A fitted model's guesses for known or invented materials (not first-principles results)

1. tantalum calcium nitride (Ta$_2$CaN) (Fd$\bar{3}$m), (100) facet: ML-r²SCAN WF 3.00 eV
2. (101) Sr$_4$As$_2$O surface (I4/mmm), from the bulk band edges: ML-r2SCAN+rVV10 VBM depth below vacuum 2.49 eV
3. zinc tin telluride (Zn$_2$SnTe$_4$) (I$\bar{4}$): ML-r2SCAN+rVV10 effective mass of electrons 0.28 mₑ
4. Y12SnGe4S28 (P1): ML-r²SCAN effective mass of electrons 2.46 mₑ